Estimates for ideal, clean interfaces

surrogate r²SCAN+rVV10 predicts that a Nb (110)/B-terminated MgB₂ (0001) stack (remark: this method has passed no lab check, and failed one on pairs that react) has a work of separation of 7.09 J/m². surrogate r²SCAN+rVV10 gives Nb₅Si₃ (110) [I4/mcm] on a Pt (111) [Fm-3m] substrate a work of separation of 5.16 J/m². surrogate r²SCAN+rVV10 gives a Ce (111)/C-terminated WC (0001) stack (remark: this method has passed no lab check, and failed one on pairs that react) a work of separation of 6.2 J/m². surrogate r²SCAN+rVV10 predicts that CoGa (110) [Pm-3m] on a Ca₃WO₆ (001) [P2₁/c] substrate (remark: this method failed a lab check: work of separation) has a work of separation of 1.02 J/m². surrogate r²SCAN+rVV10 gives Pm-3n V3Ge(100) on P42/mnm CoF2(100) (remark: this method failed a lab check: work of separation) a work of separation of 1.92 J/m². surrogate r²SCAN+rVV10 gives HfSiO₄ (101) [I4₁/amd] on a Na₂PtO₂ (010) [Immm] substrate a work of separation of 1.34 J/m². surrogate r²SCAN+rVV10 predicts that Ba₃GeO (010) [Pnma] on a RbLaO₂ (10-14) [R-3m] substrate has a work of separation of 0.65 J/m². surrogate r²SCAN+rVV10 gives ErAs (100) [Fm-3m] on an AgScO₂ (0001) [R-3m] substrate (remark: this method failed a lab check: work of separation) a work of separation of 1.67 J/m².